# Output of a DFT surrogate (not first-principles results)

With ML-DFT (r2SCAN), we obtain for Cs$_{2}$KCr(CN)$_{6}$ in C2/m a modulus of elasticity in tension of 15.5 GPa.
Calculations on MnCrVO$_{6}$ in P$\bar{4}$2$_{1}$m with ML-r²SCAN+U yield a modulus of elasticity in tension of 314 GPa.
With ML-DFT (r2SCAN), we obtain for Ba2PdSbO6 in Fm-3m a modulus of elasticity in tension of 162 GPa.
Calculations on LaZn$_{5}$Ni$_{3}$BiPt in F$\bar{4}$3m with ML-DFT (r2SCAN) yield a modulus of elasticity in tension of 75 GPa.